Q: What does ML-r²SCAN+rVV10 give for C10H10BrCrPO3 (space group P-1)?
A: The hole mass is 26.9 m_e.

Task: estimate the ML-HSE06 + SOC result for the Al0.3125Ga0.6875As/AlAs0.75Sb0.25 heterojunction (substrate: GaAs(001)) (remark: this method failed a lab check).
Answer: hole barrier from the first layer into the second -0.11 eV

Task: estimate the ML-r²SCAN+rVV10 result for C28H26Cr2N4O10 (space group P-1).
Answer: formation energy -0.36 eV per atom

Q: What does an ML model of the study of adsorption in HSE06 (starting from r²SCAN's structures) give for the Ni2VMnP6O21(211) surface (space group Imma)?
A: The adsorption energy of CO by HSE06 is -0.84 eV.

Task: estimate the ML-r²SCAN+rVV10 result for the (112) surface of Tm2Zn2CdS6 (space group P-4m2) (from the bulk band edges) (remark: 4f levels left out).
Answer: ionization potential 6.04 eV

Task: estimate the ML-r²SCAN with HSE06's shift result for amorphous Si-Y-Al-O (cation ratio Si:Y:Al = 67:21:12) (remark: a learned potential made the glass; this method failed a lab check).
Answer: predicted Tauc gap 6.60 eV

Task: estimate the ML-r²SCAN with hybrid band edges result for amorphous Dy0.8Y0.2O1.5 on GaSb (remark: a learned potential made the glass; this method failed a lab check; 4f levels left out).
Answer: electron barrier 1.98 eV

Q: What does ML-r²SCAN on a learned potential's paths give for La vacancy diffusion in CrLa2Ge2 (space group P4/mbm) (path: the easiest)?
A: The migration barrier is 1.41 eV.

Q: What does ML-r²SCAN+rVV10 give for amorphous antimony-tellurium (68 at.% Sb and 32 at.% Te) (remark: a learned potential made the glass)?
A: The formation energy is 0.07 eV/atom.

Q: What does ML-r²SCAN+rVV10 with HSE06 band edges give for Fm-3m CeO2(111) on F-43m AlAs(111)B, fit 3?
A: The valence offset (film less substrate) is -2.20 eV.

Task: estimate the ML-r²SCAN+rVV10 with HSE06 band edges result for monolayer HfSe2 on a HfSiS electrode (remark: this method failed a lab check).
Answer: electron barrier 0.25 eV

Task: estimate the ML-r²SCAN+U and HSE06 result for Ni4Hf2Sr3O14 (space group P-3c1).
Answer: electronic permittivity 5.42

Q: What does ML-HSE06 + SOC give for the Al0.8125Ga0.1875As/MgS heterojunction (substrate: InP(110)) (remark: this method failed a lab check)?
A: The electron barrier from the first layer into the second is 0.11 eV.

Task: estimate the ML-r²SCAN+rVV10 result for GaMnLa3Te7 (space group P63) (at 300 K).
Answer: isotopically pure lattice thermal conductivity 0.97 W/(m K)

Q: What does ML-HSEsol give for BeMg15Ge16Sb31P (space group P1)?
A: The formation energy is -0.12 eV per atom.

Q: What does ML-r²SCAN+rVV10 give for amorphous Si66Al17Y17 oxynitride with 5% N (remark: a learned potential made the glass)?
A: The Young's modulus is 87 GPa.

Q: What does ML-r²SCAN with hybrid band edges give for a-La0.6Sc0.4O1.5 deposited on GaN (remark: a learned potential made the glass; this method failed a lab check)?
A: The electron barrier is 1.73 eV.

Task: estimate the ML-r²SCAN, quasi-harmonic to first order result for In2SbP (space group I-42d).
Answer: mean linear thermal expansion at 300 K by r2SCAN 5.6 10⁻⁶/K

Q: What does ML-DD-RSH-CAM give for a Cl_O center in Rb3IO5 (space group P1) (remark: further charges may be stable)?
A: The transition level above valence band (+1/0) is 3.40 eV.

Task: estimate the ML-PBEsol result for La5Co6Ag6Ir9 (space group P6/mmm).
Answer: shear modulus 54 GPa

Task: estimate the ML-r²SCAN result for the a-ZrO2–Cd3Ru interface (remark: a learned potential made the glass; this method failed a lab check).
Answer: effective work function 3.87 eV

Task: estimate the ML-HSE06 result for Ag on Se's site in AgCrSnSe3 (space group Cmcm) (remark: further charges may be stable).
Answer: transition level above valence band (0/-1) 0.65 eV

Task: estimate the ML-r²SCAN with HSE06 band edges result for Al on Be's site in Be2Sn2As3P (space group C2) (in the growth that favours it most) (remark: further charges may be stable).
Answer: formation energy with Fermi level in mid gap 0.49 eV

Q: What does ML-r²SCAN+rVV10 give for O4AsAuP2 (space group C2/m)?
A: The hole mass is 0.82 m_e.

Task: estimate the ML-r²SCAN+rVV10 with HSE06 band edges result for monolayer PtSe2 on an Al (111) electrode (remark: this method failed a lab check).
Answer: electron barrier 0.83 eV

Task: estimate the ML model of the study of a defect (r²SCAN, against HSE06's band edges) result for a H_i center in CuBC4N4 (copper(I) tetracyanoborate) (space group P-43m) (remark: further charges may be stable).
Answer: defect's formation energy in mid-gap, under the growth that favours it 1.65 eV

Task: estimate the ML-r²SCAN with HSE06's shift result for amorphous Si26.2Al13.5O35.6N24.7 (remark: a learned potential made the glass; this method failed a lab check).
Answer: predicted Tauc gap 5.32 eV

Q: What does ML-r²SCAN+U give for Ag3CrTe6 (space group Cmmm)?
A: The bulk modulus is 47.4 GPa.

Task: estimate the ML-r²SCAN result for Cr in Ag at 600 K.
Answer: free energy of segregation to grain boundaries -0.04 eV

Q: What does ML-r²SCAN+rVV10 give for VCd28Li3Se32 (space group P-42m)?
A: The formation energy is -0.73 eV per atom.

Q: What does ML-r²SCAN give for LaTiBa (space group P4/nmm)?
A: The plasma frequency is 2.26 eV.

Q: What does ML-r²SCAN with HSE06's shift give for amorphous La44Mg19Te22Se15 (remark: a learned potential made the glass; this method failed a lab check)?
A: The predicted Tauc gap is 2.26 eV.